A fitted model's guesses for known or invented materials (not first-principles results):

crystal; space group; system; functional; remark; result
amorphous Y48As45Sr7 oxide; -; -; ML-HSE06 hybrid DFT; a learned potential made the glass; estimated gap with tail states 4.9 eV
Y3Sb6P3O25; P-1; P vacancy; ML-r²SCAN with HSE06 band edges; further charges may be stable; transition level above valence band (0/-1) 1.6 eV
a-La₂O₃-SiO₂-Al₂O₃ (molar ratio 42.2:43.8:14.1); -; -; ML-r2SCAN meta-GGA; a learned potential made the glass; estimated gap with tail states 4.4 eV
orthorhombic Ti₂Cu₂Au₂N₂F₉; Imm2; -; ML-r2SCAN meta-GGA; -; estimated band gap 0.0 eV